Se$_{50}$Te$_{31}$Ge$_{19}$ glass / ML-HSE06 hybrid DFT (remark: a learned potential made the glass) / predicted gap without tail states: 1.83 eV
amorphous As93Al7 oxide / ML-HSE06 hybrid DFT (remark: a learned potential made the glass) / predicted gap with tail states: 4.41 eV